{"formula": "U2Ru4Ga3Si", "sg": "P-4m2", "xc": "ML-r²SCAN", "lowest plasma frequency [eV]": 1.65}